Estimated by a model fitted to DFT

At the surrogate r2SCAN+rVV10 level, tetragonal BaMoO4(001) grown on monoclinic Gd3BiO3(100) shows a work of separation (WoS) of 1.02 J/m2.
According to surrogate r2SCAN+rVV10, orthorhombic ZrGe2(010) grown on tetragonal InGaP2(100) [zincblende (110)] (remark: this method failed a lab check: work of separation) has a work of separation (WoS) of 1.76 J/m2.
At the surrogate r2SCAN+rVV10 level, P63/mmc Ru(10-10) on P4mm BaTiO3(210) (remark: this method failed a lab check: work of separation) shows a work of separation (WoS) of 2.08 J/m2.
At the surrogate r2SCAN+rVV10 level, hexagonal Tc(0001) grown on tetragonal TiH2(101) shows a work of separation (WoS) of 3.55 J/m2.